At the ML-r²SCAN level, hexagonal EuSi₂ (P6/mmm, No. 191) shows a permittivity at 633 nm (ε1) of -10.8.